Neural-network predictions (not first-principles results).

Calculations on the Ge/a-Al<sub>0.8</sub>Si<sub>0.2</sub>O<sub>0.64</sub>N<sub>0.64</sub> interface with ML-r2SCAN with hybrid band edges (remark: a learned potential made the glass; this method failed a lab check) yield an electron tunneling barrier of 2.37 eV.
With ML-r2SCAN with hybrid band edges, we obtain for the 1L-MoTe<sub>2</sub>/a-Hf<sub>2</sub>P<sub>2</sub>O<sub>9</sub> interface (remark: a learned potential made the glass; this method failed a lab check) an electron tunneling barrier of 2.00 eV.
With ML-r2SCAN with hybrid band edges, we obtain for the InP/a-Mg<sub>0.6</sub>Zr<sub>0.4</sub>O<sub>1.4</sub> interface (remark: a learned potential made the glass; this method failed a lab check) an electron tunneling barrier of 2.46 eV.
With ML-r2SCAN with hybrid band edges, we obtain for the InGaAs<sub>2</sub>/a-Hf<sub>0.9</sub>La<sub>0.1</sub>O<sub>1.67</sub>N<sub>0.19</sub> interface (remark: a learned potential made the glass; this method failed a lab check) an electron tunneling barrier of 2.65 eV.
Calculations on the 4H-SiC/a-Ba<sub>0.7</sub>Sr<sub>0.3</sub>O interface with ML-r2SCAN with hybrid band edges (remark: a learned potential made the glass; this method failed a lab check) yield an electron tunneling barrier of -0.65 eV.
Calculations on the GaN/a-Y<sub>0.9</sub>P<sub>0.1</sub>O<sub>1.6</sub> interface with ML-r2SCAN with hybrid band edges (remark: a learned potential made the glass; this method failed a lab check) yield an electron tunneling barrier of 1.83 eV.
With ML-r2SCAN with hybrid band edges, we obtain for amorphous Al0.9Mg0.1O1.45 on GaAs (remark: a learned potential made the glass; this method failed a lab check) an electron tunneling barrier of 2.17 eV.
With ML-r2SCAN with hybrid band edges, we obtain for the 4H-SiC/a-Sc<sub>0.7</sub>Ge<sub>0.3</sub>O<sub>1.65</sub> interface (remark: a learned potential made the glass; this method failed a lab check) an electron tunneling barrier of 0.66 eV.
With ML-r2SCAN with hybrid band edges, we obtain for amorphous Al0.5Zr0.5O1.07N0.46 on 4H-SiC (remark: a learned potential made the glass; this method failed a lab check) an electron tunneling barrier of 0.15 eV.
Calculations on the GaAs/a-La<sub>0.8</sub>Ta<sub>0.2</sub>O<sub>1.7</sub> interface with ML-r2SCAN with hybrid band edges (remark: a learned potential made the glass; this method failed a lab check) yield an electron tunneling barrier of 2.07 eV.
Calculations on amorphous Nb0.6Si0.4O2.3 on monolayer MoTe2 with ML-r2SCAN with hybrid band edges (remark: a learned potential made the glass; this method failed a lab check) yield an electron tunneling barrier of 0.00 eV.
Calculations on the 1L-MoTe<sub>2</sub>/a-Tm<sub>2</sub>O<sub>3</sub> interface with ML-r2SCAN with hybrid band edges (remark: a learned potential made the glass; this method failed a lab check; 4f levels left out) yield an electron tunneling barrier of 2.65 eV.
With ML-r2SCAN with hybrid band edges, we obtain for amorphous B0.7Al0.3O1.5 on Si3Ge (remark: a learned potential made the glass; this method failed a lab check) an electron tunneling barrier of 3.33 eV.
Calculations on the InAlAs<sub>2</sub>/a-Mg<sub>0.6</sub>Zr<sub>0.4</sub>O<sub>1.4</sub> interface with ML-r2SCAN with hybrid band edges (remark: a learned potential made the glass; this method failed a lab check) yield an electron tunneling barrier of 1.71 eV.
Calculations on the GaN/a-Ti<sub>0.7</sub>Nb<sub>0.3</sub>O<sub>2.15</sub> interface with ML-r2SCAN with hybrid band edges (remark: a learned potential made the glass; this method failed a lab check) yield an electron tunneling barrier of 0.68 eV.
Calculations on the 4H-SiC/a-Ti<sub>0.6</sub>Ge<sub>0.4</sub>O<sub>1.71</sub>N<sub>0.19</sub> interface with ML-r2SCAN with hybrid band edges (remark: a learned potential made the glass; this method failed a lab check) yield an electron tunneling barrier of 0.03 eV.